ML-RPBE gives the (11-20) surface of NdTe6S8 [R-3] a RPBE ΔE_ads(*C) of 3.93 eV.
ML-r²SCAN predicts that Sr2CaYS4 [P2/m] has a Drude plasma frequency of 3.49 eV.
ML-r²SCAN predicts that amorphous SiO2/HfO2 with an oxide layer of 50% Nb and 50% P (remark: a learned potential made the glass; this method failed a lab check; the HfO2 is largely crystalline) has a gate threshold voltage shift of -0.383 V.
ML-r2SCAN with HSE06's shift predicts that a-Bi₂₂.₁W₁₃.₆O₄₅N₁₉.₃ (remark: a learned potential made the glass; this method failed a lab check) has an estimated Tauc gap of 2.90 eV.